ML-r2SCAN+rVV10 with HSE06 band edges predicts that Te vacancy in Sr2TeS (space group Cm) (in the growth that favours it most) (remark: further charges may be stable) has a defect formation energy at mid-gap of -0.38 eV.
ML-r2SCAN+rVV10 with HSE06 band edges predicts that a substitutional P impurity at the Ge site (PGe) in BaGeSiS$_4$ (space group P2$_1$/m) (in the growth that favours it most) (remark: further charges may be stable) has a defect formation energy at mid-gap of 1.36 eV.
ML-r2SCAN+rVV10 with HSE06 band edges predicts that a missing Si atom (VSi) in Cd$_2$SiTe$_4$ (space group I$\bar{4}$2m) (in the growth that favours it most) (remark: further charges may be stable) has a defect formation energy at mid-gap of 1.81 eV.
an ML model of the study of a defect (r2SCAN, against HSE06's band edges) gives H in an interstitial position ($\mathrm{H_{i}}$) in BeSiAs$_2$ (space group Pna2$_1$) (remark: further charges may be stable) a defect formation energy for a midgap Fermi level, minimized over the allowed atomic chemical potentials of 2.03 eV.
ML-r2SCAN with HSE06 band edges gives an Ag-on-Cd antisite defect (AgCd) in silver cadmium tin selenide Ag$_2$CdSnSe$_4$ (space group I$\bar{4}$2m) (in the growth that favours it most) (remark: further charges may be stable) a defect formation energy at mid-gap of 0.36 eV.
ML-r2SCAN with HSE06 band edges gives a substitutional Eu impurity at the Zn site (EuZn) in schafarzikite-type ZnSb$_2$O$_4$ (in the growth that favours it most) (remark: further charges may be stable) a defect formation energy at mid-gap of 0.98 eV.
an ML model of the study of a defect (r2SCAN+rVV10, against HSE06's band edges) gives a substitutional Na impurity at the Mg site (NaMg) in MgSnAsP (space group I2$_1$2$_1$2$_1$) (remark: further charges may be stable) a defect formation energy for a midgap Fermi level, minimized over the allowed atomic chemical potentials of 1.36 eV.
ML-r2SCAN with HSE06 band edges predicts that interstitial Be in CaMg2As2 (space group P-3m1) (in the growth that favours it most) (remark: further charges may be stable) has a defect formation energy at mid-gap of 1.66 eV.
an ML model of the study of a defect (r2SCAN, against HSE06's band edges) predicts that C in an interstitial position ($\mathrm{C_{i}}$) in zinc tantalum nitride Zn$_2$TaN$_3$ (space group Cmc2$_1$) (remark: further charges may be stable) has a defect formation energy for a midgap Fermi level, minimized over the allowed atomic chemical potentials of 3.92 eV.
ML-r2SCAN with HSE06 band edges predicts that a substitutional Mg impurity at the Ga site (MgGa) in cesium gallium sulfide CsGaS$_2$ (space group Pna2$_1$) (in the growth that favours it most) (remark: further charges may be stable) has a defect formation energy at mid-gap of 0.04 eV.
ML-r2SCAN+rVV10 with HSE06 band edges predicts that a substitutional Ca impurity at the Tm site (CaTm) in cesium thulium sulfide CsTmS$_2$ (space group R$\bar{3}$m) (in the growth that favours it most) (remark: further charges may be stable) has a defect formation energy at mid-gap of 0.03 eV.
ML-r2SCAN+rVV10 with HSE06 band edges gives the Tl self-interstitial ($\mathrm{Tl_{i}}$) in thallium lead selenide Tl$_2$Pb$_2$Se$_3$ (space group R$\bar{3}$m) (in the growth that favours it most) (remark: further charges may be stable) a defect formation energy at mid-gap of 1.28 eV.